Surrogate-model predictions

Ta3AlC2(0001) grown on Cu3TaS4(110) was studied in ML-predicted r2SCAN+rVV10 (remark: this method failed a lab check: work of separation), where its work of separation equals 2 J m⁻².

LiGa(111) grown on Y5Ge3(0001) was studied in ML-predicted r2SCAN+rVV10, where its work of separation equals 1.5 J m⁻².

R-3m B(11-20) on Pm-3m BaZrO3(110) was studied in ML-predicted r2SCAN+rVV10, where its work of separation equals 1.72 J m⁻².

Within ML-predicted r2SCAN+rVV10, Pt(111) grown on BaBr2(100) (remark: this method failed a lab check: work of separation) is found to have a work of separation of 0.75 J m⁻².